Machine-learning estimates for possibly hypothetical materials (not simulated directly):

| Formula | Functional | Remark | Result |
|---|---|---|---|
| Si0.25Ge0.75/Si0.28125Ge0.71875 on Ge(001) | ML-HSE06 + SOC | this method failed a lab check | barrier height for holes going from Si$_{0.25}$Ge$_{0.75}$ to Si$_{0.28125}$Ge$_{0.71875}$ 0.02 eV |
| Al$_{0.8125}$Ga$_{0.1875}$P/GaAs$_{0.1875}$Sb$_{0.8125}$, (110) orientation, at the in-plane lattice constant of Ge | ML-HSE06 + SOC | this method failed a lab check | barrier height for holes going from Al$_{0.8125}$Ga$_{0.1875}$P to GaAs$_{0.1875}$Sb$_{0.8125}$ -1.82 eV |
| InAs0.375P0.625/InSb on In0.75Al0.25As(001) | ML-HSE06 + SOC | this method failed a lab check | barrier height for holes going from InAs$_{0.375}$P$_{0.625}$ to InSb -1.27 eV |
| In$_{0.125}$Ga$_{0.875}$As$_{0.125}$P$_{0.875}$/In$_{0.1875}$Al$_{0.8125}$P, (001) orientation, at the in-plane lattice constant of GaP | ML-HSE06 + SOC | this method failed a lab check | barrier height for holes going from In$_{0.125}$Ga$_{0.875}$As$_{0.125}$P$_{0.875}$ to In$_{0.1875}$Al$_{0.8125}$P 0.55 eV |
| Zn$_{0.375}$Cd$_{0.625}$Se/InP, (110) orientation, at the in-plane lattice constant of GaAs | ML-HSE06 + SOC | this method failed a lab check | barrier height for holes going from Zn$_{0.375}$Cd$_{0.625}$Se to InP -0.39 eV |
| InP/In$_{0.125}$Ga$_{0.875}$As, (001) orientation, at the in-plane lattice constant of GaAs | ML-HSE06 + SOC | this method failed a lab check | barrier height for holes going from InP to In$_{0.125}$Ga$_{0.875}$As -0.34 eV |
| In$_{0.125}$Al$_{0.875}$Sb/Hg$_{0.375}$Zn$_{0.125}$Mg$_{0.5}$S, (001) orientation, at the in-plane lattice constant of InP | ML-HSE06 + SOC | this method failed a lab check | barrier height for holes going from In$_{0.125}$Al$_{0.875}$Sb to Hg$_{0.375}$Zn$_{0.125}$Mg$_{0.5}$S 1.87 eV |
| In$_{0.125}$Al$_{0.5625}$Ga$_{0.3125}$As$_{0.9375}$P$_{0.0625}$/Al$_{0.75}$Ga$_{0.25}$As$_{0.5625}$P$_{0.4375}$, (110) orientation, at the in-plane lattice constant of GaAs | ML-HSE06 + SOC | this method failed a lab check | barrier height for holes going from In$_{0.125}$Al$_{0.5625}$Ga$_{0.3125}$As$_{0.9375}$P$_{0.0625}$ to Al$_{0.75}$Ga$_{0.25}$As$_{0.5625}$P$_{0.4375}$ 0.30 eV |
| In$_{0.375}$Al$_{0.625}$P/Zn$_{0.875}$Cd$_{0.125}$S$_{0.625}$Te$_{0.375}$, (001) orientation, at the in-plane lattice constant of InP | ML-HSE06 + SOC | this method failed a lab check | barrier height for holes going from In$_{0.375}$Al$_{0.625}$P to Zn$_{0.875}$Cd$_{0.125}$S$_{0.625}$Te$_{0.375}$ -0.14 eV |
| In$_{0.3125}$Al$_{0.6875}$P/Al$_{0.75}$Ga$_{0.25}$As, (110) orientation, at the in-plane lattice constant of Ge | ML-HSE06 + SOC | this method failed a lab check | barrier height for holes going from In$_{0.3125}$Al$_{0.6875}$P to Al$_{0.75}$Ga$_{0.25}$As -0.42 eV |
| CdTe/Al$_{0.6875}$Ga$_{0.3125}$As, (001) orientation, at the in-plane lattice constant of GaAs | ML-HSE06 + SOC | this method failed a lab check | barrier height for holes going from CdTe to Al$_{0.6875}$Ga$_{0.3125}$As 0.84 eV |
| Al$_{0.375}$Ga$_{0.625}$As$_{0.5}$P$_{0.5}$/In$_{0.1875}$Al$_{0.5}$Ga$_{0.3125}$P, (110) orientation, at the in-plane lattice constant of GaAs | ML-HSE06 + SOC | this method failed a lab check | barrier height for holes going from Al$_{0.375}$Ga$_{0.625}$As$_{0.5}$P$_{0.5}$ to In$_{0.1875}$Al$_{0.5}$Ga$_{0.3125}$P 0.31 eV |
| In$_{0.125}$Ga$_{0.875}$As$_{0.0625}$Sb$_{0.9375}$/In$_{0.3125}$Al$_{0.6875}$As$_{0.8125}$Sb$_{0.1875}$, (001) orientation, at the in-plane lattice constant of In$_{0.5}$Al$_{0.5}$As | ML-HSE06 + SOC | this method failed a lab check | barrier height for holes going from In$_{0.125}$Ga$_{0.875}$As$_{0.0625}$Sb$_{0.9375}$ to In$_{0.3125}$Al$_{0.6875}$As$_{0.8125}$Sb$_{0.1875}$ 1.00 eV |
| GaAs/In$_{0.75}$Al$_{0.125}$Ga$_{0.125}$P, (001) orientation, at the in-plane lattice constant of GaP | ML-HSE06 + SOC | this method failed a lab check | barrier height for holes going from GaAs to In$_{0.75}$Al$_{0.125}$Ga$_{0.125}$P 0.47 eV |
| Si$_{0.40625}$Ge$_{0.59375}$/Si$_{0.15625}$Ge$_{0.84375}$, (110) orientation, at the in-plane lattice constant of Ge | ML-HSE06 + SOC | this method failed a lab check | barrier height for holes going from Si$_{0.40625}$Ge$_{0.59375}$ to Si$_{0.15625}$Ge$_{0.84375}$ -0.15 eV |
| InAs$_{0.8125}$P$_{0.1875}$/In$_{0.5625}$Ga$_{0.4375}$As$_{0.5625}$P$_{0.4375}$, (001) orientation, at the in-plane lattice constant of Ga$_{0.5}$Al$_{0.5}$P | ML-HSE06 + SOC | this method failed a lab check | barrier height for holes going from InAs$_{0.8125}$P$_{0.1875}$ to In$_{0.5625}$Ga$_{0.4375}$As$_{0.5625}$P$_{0.4375}$ 0.31 eV |
| In0.8125Al0.1875As0.8125Sb0.1875/Al0.625Ga0.375Sb on InP(001) | ML-HSE06 + SOC | this method failed a lab check | barrier height for holes going from In$_{0.8125}$Al$_{0.1875}$As$_{0.8125}$Sb$_{0.1875}$ to Al$_{0.625}$Ga$_{0.375}$Sb -0.36 eV |
| In$_{0.875}$Ga$_{0.125}$As$_{0.8125}$P$_{0.1875}$/In$_{0.5}$Al$_{0.0625}$Ga$_{0.4375}$As, (001) orientation, at the in-plane lattice constant of In$_{0.75}$Al$_{0.25}$As | ML-HSE06 + SOC | this method failed a lab check | barrier height for holes going from In$_{0.875}$Ga$_{0.125}$As$_{0.8125}$P$_{0.1875}$ to In$_{0.5}$Al$_{0.0625}$Ga$_{0.4375}$As -0.08 eV |
| In$_{0.25}$Ga$_{0.75}$As$_{0.75}$Sb$_{0.25}$/Cd$_{0.375}$Mg$_{0.625}$S$_{0.3125}$Se$_{0.6875}$, (110) orientation, at the in-plane lattice constant of In$_{0.25}$Al$_{0.75}$Sb | ML-HSE06 + SOC | this method failed a lab check | barrier height for holes going from In$_{0.25}$Ga$_{0.75}$As$_{0.75}$Sb$_{0.25}$ to Cd$_{0.375}$Mg$_{0.625}$S$_{0.3125}$Se$_{0.6875}$ 1.69 eV |
| InAs$_{0.4375}$P$_{0.5625}$/In$_{0.5625}$Al$_{0.4375}$As$_{0.5}$Sb$_{0.5}$, (110) orientation, at the in-plane lattice constant of GaSb | ML-HSE06 + SOC | this method failed a lab check | barrier height for holes going from InAs$_{0.4375}$P$_{0.5625}$ to In$_{0.5625}$Al$_{0.4375}$As$_{0.5}$Sb$_{0.5}$ -0.32 eV |
| GaP/In$_{0.5625}$Al$_{0.4375}$P, (110) orientation, at the in-plane lattice constant of GaAs | ML-HSE06 + SOC | this method failed a lab check | barrier height for holes going from GaP to In$_{0.5625}$Al$_{0.4375}$P 0.32 eV |
| In0.5625Al0.4375As0.6875Sb0.3125/GaAs0.625Sb0.375 on InAs(110) | ML-HSE06 + SOC | this method failed a lab check | barrier height for holes going from In$_{0.5625}$Al$_{0.4375}$As$_{0.6875}$Sb$_{0.3125}$ to GaAs$_{0.625}$Sb$_{0.375}$ -0.36 eV |
| In$_{0.625}$Al$_{0.25}$Ga$_{0.125}$As/Al$_{0.625}$Ga$_{0.375}$As$_{0.25}$Sb$_{0.75}$, (001) orientation, at the in-plane lattice constant of InP | ML-HSE06 + SOC | this method failed a lab check | barrier height for holes going from In$_{0.625}$Al$_{0.25}$Ga$_{0.125}$As to Al$_{0.625}$Ga$_{0.375}$As$_{0.25}$Sb$_{0.75}$ -0.52 eV |
| Si$_{0.6875}$Ge$_{0.3125}$/Si$_{0.9375}$Sn$_{0.0625}$, (001) orientation, at the in-plane lattice constant of Ge | ML-HSE06 + SOC | this method failed a lab check | barrier height for holes going from Si$_{0.6875}$Ge$_{0.3125}$ to Si$_{0.9375}$Sn$_{0.0625}$ 0.08 eV |
| InAs/In$_{0.875}$Ga$_{0.125}$P, (001) orientation, at the in-plane lattice constant of InP | ML-HSE06 + SOC | this method failed a lab check | barrier height for holes going from InAs to In$_{0.875}$Ga$_{0.125}$P 0.54 eV |
| GaAs$_{0.125}$Sb$_{0.875}$/In$_{0.875}$Ga$_{0.125}$As, (001) orientation, at the in-plane lattice constant of InP | ML-HSE06 + SOC | this method failed a lab check | barrier height for holes going from GaAs$_{0.125}$Sb$_{0.875}$ to In$_{0.875}$Ga$_{0.125}$As 0.63 eV |
| In$_{0.25}$Al$_{0.5625}$Ga$_{0.1875}$N/Al$_{0.9375}$Ga$_{0.0625}$N, (0001) orientation, at the in-plane lattice constant of GaN | ML-HSE06 + SOC | this method failed a lab check | barrier height for holes going from In$_{0.25}$Al$_{0.5625}$Ga$_{0.1875}$N to Al$_{0.9375}$Ga$_{0.0625}$N 0.41 eV |
| ZnS$_{0.125}$Se$_{0.875}$/Si$_{0.1875}$Ge$_{0.6875}$Sn$_{0.125}$, (001) orientation, at the in-plane lattice constant of Si$_{0.8125}$Ge$_{0.1875}$ | ML-HSE06 + SOC | this method failed a lab check | barrier height for holes going from ZnS$_{0.125}$Se$_{0.875}$ to Si$_{0.1875}$Ge$_{0.6875}$Sn$_{0.125}$ -1.68 eV |
| Al$_{0.125}$Ga$_{0.875}$Sb/AlAs$_{0.375}$Sb$_{0.625}$, (001) orientation, at the in-plane lattice constant of ZnSe$_{0.0625}$Te$_{0.9375}$ | ML-HSE06 + SOC | this method failed a lab check | barrier height for holes going from Al$_{0.125}$Ga$_{0.875}$Sb to AlAs$_{0.375}$Sb$_{0.625}$ 0.62 eV |
| In$_{0.375}$Ga$_{0.625}$As/InP, (110) orientation, at the in-plane lattice constant of InP$_{0.9375}$Sb$_{0.0625}$ | ML-HSE06 + SOC | this method failed a lab check | barrier height for holes going from In$_{0.375}$Ga$_{0.625}$As to InP 0.50 eV |
| In$_{0.25}$Al$_{0.1875}$Ga$_{0.5625}$As/InN, (001) orientation, at the in-plane lattice constant of AlAs$_{0.875}$P$_{0.125}$ | ML-HSE06 + SOC | this method failed a lab check | barrier height for holes going from In$_{0.25}$Al$_{0.1875}$Ga$_{0.5625}$As to InN -0.01 eV |
| In0.25Al0.75P/Si0.65625Ge0.34375 on In0.49Ga0.51As(001) | ML-HSE06 + SOC | this method failed a lab check | barrier height for holes going from In$_{0.25}$Al$_{0.75}$P to Si$_{0.65625}$Ge$_{0.34375}$ -0.82 eV |